Estimates for ideal, clean interfaces

At the ML-estimated r2SCAN+rVV10 level, cubic Cu₃NbSe₄(110) on top of tetragonal BaSrTi₂O₆(100) [perovskite (110)] shows a work of separation of 0.94 J/m². According to ML-estimated r2SCAN+rVV10, hexagonal close-packed Os(101̄1) on top of orthorhombic Ru₄Si₃(001) has a work of separation of 4.93 J/m².